Surrogate-model predictions

crystal  system  functional  result
monoclinic HfO2  complex of K substituting for Hf and an extra, interstitial F atom  ML-estimated HSE06  binding energy (positive if they attract) (between neutral defects) 1.85 eV
hexagonal GaN  O atom occupying a N site next to a Mn_i interstitial  ML-HSE06  reaction energy gain for O_N(+1) + Mn_i(0) + e⁻ → O_N–Mn_i(0) 0.26 eV
alpha-Al2O3  complex of nickel substituting for aluminum and phosphorus in place of one aluminum atom  surrogate HSE06  defect-pair binding energy for Ni_Al(0) + P_Al(+2) → Ni_Al–P_Al(+2) 0.21 eV